| Compound | Space group | Case | Functional | Remark | Result |
|---|---|---|---|---|---|
| SrSn4Pb3S8O32 | I-42m | at 300 K | ML-DFT (r2SCAN) | - | isotope-pure lattice thermal conductivity (LTC) 0.6 W m-1 K-1 |
| I4/mcm Ta2B(101) on Pmc21 ScAlN2(100) [wurtzite (11-20)] | - | - | ML-r2SCAN+rVV10 with HSE06 band edges | this method failed a lab check | electron Schottky barrier 1.6 eV |